Estimates, from a fitted model

Columns: ML-estimated volume per atom [Å³]; ML-estimated Debye characteristic temperature [K]; ML-estimated thermal conductivity k [W/(cm K)]; ML-estimated highest zone-centre phonon frequency [THz]; ML-estimated Young modulus [GPa]
ZrV₂K₄B₂Br₂O₆ is 17.63 313 0.018 35.8 68
Na₂CrInRe₂O₁₀ is 12.24 382 0.024 26.7 118
Ca₂NiIrO₆ is 11.24 414 0.033 20.8 153
LaIn₂SiRu₂ is 19.81 291 0.08 10.4 149
SAl₂ is 18.57 465 0.26 11.5 91
Yb₂Mo₃H₂Se₂O₁₇ is 13.13 326 0.020 45.8 80
CsLaSiS₄ is 27.8 208 0.009 16.7 34.1
Sm₂Ga₆Ge₃ is 19.69 277 0.12 7.29 95
Ba₂VTmO₆ is 14.80 423 0.027 24.9 180
EuPd₅ is 17.68 256 0.33 7.20 138
Rb₂ZnS₂ [Ibam] is 29.1 202 0.012 9.36 30.0
Na2PNiHO5 is 10.76 498 0.024 62.1 92
La₃TlO₆ is 16.57 319 0.023 17.0 120
EuLiSe₂O₈ [P2₁/c] is 13.29 321 0.027 28.4 69
SmBCo₃ is 12.67 377 0.16 16.1 171
Sr₂Fe₀.₆Ni₀.₄TeO₆ is 12.47 419 0.028 22.7 152